Estimates from a network trained on simulations for materials that may not exist (not first-principles results):

According to ML-r2SCAN with HSE06 band edges, V2Ga5 in contact with AlGaAs2(001) (remark: this method failed a lab check) has an electron barrier height of 0.9 eV.